| formula | space group | theory | predicted band gap [eV] |
|---|---|---|---|
| trigonal Na$_{25}$Bi$_3$Te$_{18}$ | P$\bar{3}$ | ML-r²SCAN+rVV10 | 0.8 |
| Ba2Ni3S2O12 | C2/m | ML-r²SCAN+U | 0.9 |
| tetragonal Cu$_6$AgIrRu$_6$RhAu$_9$ | P4mm | ML-r²SCAN | 0.0 |
| hexagonal Sc$_2$Ti$_9$Au$_3$C$_8$ | P6$_3$/mmc | ML-r²SCAN | 0.0 |